Properties predicted by machine learning for materials that may not exist (not simulated directly)

According to ML-RPBE, the (0001) surface plane of lutetium monochloride (LuCl) [R-3m] has an OH adsorption energy (RPBE) of -0.8 eV.

According to ML-DFT-r2SCAN, the (100) surface plane of Th-Mn-Rh compound ThMn4Rh8 [I4/mmm] has a r2SCAN-calculated adsorption energy E_ads for CH3 of 0.2 eV.

According to an ML model of the study of adsorption in HSE06 (starting from r2SCAN's structures), the (010) surface plane of Ta-Cu-Ga compound TaCu6Ga5 [Cmmm] has a CO adsorption energy (HSE06) of -0.8 eV.

According to an ML model of the study of adsorption in HSE06 (starting from r2SCAN's structures), the (0001) surface plane of UNbC2 (uranium niobium carbide) [R-3m] has a DFT-HSE06 adsorption energy of atomic carbon of 1.8 eV.

According to an ML model of the study of adsorption in HSE06+D4 (starting from r2SCAN's structures), the (231) surface of TaHoAl [Ima2] has an E_ads of CO (HSE06+D4) of -3.3 eV.

At the ML-BEEF-vdW, on RPBE's structures level, the (10-2) surface plane of Co2SnTe3 (cobalt tin telluride) [P21] shows an energy of adsorption Ead of oxygen at the BEEF-vdW level of 1.0 eV.

According to ML-RPBE, the (02-21) surface plane of Y-Ru-Ir compound Y4RuIr2 [R-3m] has a RPBE adsorption energy of C of 1.8 eV.

At the ML model of the study of adsorption in HSE06+D4 (starting from r2SCAN's structures) level, the AsPt2Se2Si (001) surface [Pmm2] shows a Cl* adsorption energy ΔE_ads (hybrid DFT, HSE06+D4) of 0.0 eV.

At the ML model of the study of adsorption in HSE06 (starting from r2SCAN's structures) level, the (110) surface plane of Ca2FeCrO5 (calcium iron chromium oxide) [Pmc21] shows a DFT-HSE06 adsorption energy of atomic hydrogen of -1.0 eV.

According to ML-RPBE, the (111) surface plane of Dy-Pd-Ca compound DyPd2Ca [Fm-3m] has a RPBE adsorption energy of O of -1.6 eV.

According to ML-RPBE, the (041) surface plane of CaHf5O11 (calcium hafnium oxide) [Cmcm] has a RPBE adsorption energy of H of 1.3 eV.

At the ML-RPBE level, the (110) surface plane of Hf2TaSi2 (hafnium tantalum silicide) [P4/mbm] shows a RPBE adsorption energy of Cl of -2.5 eV.

According to ML-BEEF-vdW, on RPBE's structures, the (10-3) surface plane of Ga3Al8IrSe18 (gallium aluminum iridium selenide) [P21/m] has an energy of adsorption Ead of hydrogen at the BEEF-vdW level of -0.2 eV.

According to ML-RPBE, the (0001) surface plane of MnFe5Si3 (manganese iron silicide) [P-31m] has a RPBE adsorption energy of O of -0.2 eV.

According to ML-DFT-r2SCAN, the Be6Co8NaSi2Sr2 (001) surface [P4/mmm] has a r²SCAN adsorption energy of F of -2.1 eV.

At the ML-DFT-r2SCAN level, the (010) surface of K3Al2P3 [P21/m] shows a r2SCAN-calculated adsorption energy E_ads for OH of -0.5 eV.